Surrogate-model predictions (not simulated directly).

ML-r²SCAN gives orthorhombic barium iridium gallium germanide Ba$_{2}$Ir$_{4}$GaGe$_{4}$ [Cmcm] a ħω_p of 2.39 eV.
ML-r²SCAN predicts that orthorhombic NbV$_{4}$Mn intermetallic [Cmmm] has a ħω_p of 4.63 eV.
ML-r²SCAN gives monoclinic Fe$_{2}$CuRh$_{2}$Au$_{4}$ intermetallic [P2/m] a ħω_p of 4.89 eV.
ML-r²SCAN predicts that orthorhombic Al$_{2}$Au$_{3}$Ca$_{2}$Ga$_{2}$La$_{2}$Rh [Amm2] has a ħω_p of 3.38 eV.
ML-r²SCAN predicts that CaAu4Ag [F-43m] has a ħω_p of 5.22 eV.
ML-r²SCAN predicts that orthorhombic praseodymium nickel telluride PrNiTe$_{3}$ [Pnma] has an intraband plasma energy at the r2SCAN level of 2.28 eV.
ML-r²SCAN gives RhScS2 [P3m1] a ħω_p of 3.53 eV.
ML-r2SCAN+rVV10 predicts that rhombohedral nickel palladium antimonide NiPdSb$_{6}$ [R-3] has a ħω_p of 4.12 eV.
ML-r²SCAN gives monoclinic Dy$_{3}$Ru$_{4}$Al$_{12}$ intermetallic [P2$_{1}$/m] a ħω_p of 2.26 eV.
ML-r²SCAN predicts that Mg2Cu8Sb [C2/m] has a ħω_p of 5.79 eV.
ML-r²SCAN predicts that AuAs3 [Pmm2] has a ħω_p of 7.32 eV.
ML-r²SCAN gives monoclinic indium platinum selenide In$_{6}$PtSe$_{5}$ [C2/m] a ħω_p of 1.69 eV.
ML-r²SCAN predicts that tetragonal Sr$_{2}$Au$_{4}$Ga$_{3}$Ca intermetallic [P-4m2] has a ħω_p of 4.15 eV.
ML-r²SCAN gives tetragonal Ag$_{12}$Ga$_{5}$La$_{4}$Mo$_{2}$Si$_{6}$ [I4/mmm] a ħω_p of 2.97 eV.
ML-r²SCAN gives KPdCuAl [R3m] a ħω_p of 5.55 eV.
ML-r²SCAN gives tetragonal Zn$_{12}$Pt$_{3}$Al intermetallic [P4/mmm] a ħω_p of 7.14 eV.
ML-r²SCAN gives Ca14NbAl9Ni14 [P4/m] a ħω_p of 2.26 eV.
ML-r²SCAN predicts that monoclinic Cu$_{2}$Bi$_{3}$Zn$_{7}$ intermetallic [P2/m] has a ħω_p of 5.16 eV.
ML-r²SCAN predicts that DyCo3Ga2 [P6/mmm] has a ħω_p of 2.95 eV.
ML-r2SCAN+rVV10 gives monoclinic O$_{2}$Po$_{2}$Th [C2/m] a ħω_p of 4.40 eV.
ML-r²SCAN predicts that LaNi2Y4 [R-3m] has a ħω_p of 2.62 eV.
ML-r²SCAN predicts that hexagonal BHfMo$_{3}$NiPt$_{2}$ [P6$_{3}$/mmc] has a ħω_p of 2.94 eV.
ML-r2SCAN+rVV10 gives monoclinic barium bismuth antimonide Ba$_{5}$Bi$_{5}$Sb$_{2}$ [C2/m] a ħω_p of 2.09 eV.
ML-r²SCAN gives AlNi6Pd6S3 [Cmmm] a ħω_p of 2.64 eV.
ML-r²SCAN gives orthorhombic Sr$_{2}$Pd$_{3}$Zn intermetallic [Pmn2$_{1}$] a ħω_p of 3.49 eV.
ML-r²SCAN predicts that cubic SrY$_{3}$Fe intermetallic [Pm-3m] has a ħω_p of 2.29 eV.
ML-r²SCAN predicts that hexagonal Lu$_{6}$TaBi$_{2}$ intermetallic [P-62m] has a ħω_p of 1.74 eV.
ML-r²SCAN gives trigonal AlO$_{6}$RhSb [P-31c] a ħω_p of 1.25 eV.
ML-r²SCAN predicts that Mg6CoPt [R3m] has a ħω_p of 3.71 eV.
ML-r²SCAN predicts that trigonal Al$_{6}$Ni$_{7}$Pt$_{9}$SnY [P3m1] has a ħω_p of 3.33 eV.
ML-r2SCAN+rVV10 gives InIrTe4 [P2/m] a ħω_p of 2.69 eV.
ML-r²SCAN gives hexagonal CGeNbTi [P-6m2] a ħω_p of 4.64 eV.